Surrogate-model predictions

When P on Hf's site next to Si on Hf's site in HfO2 in Pca21 is calculated with ML-DFT-HSE06 (remark: shallow levels aren't counted), the (-/3-) charge transition level above the VBM is 5.08 eV.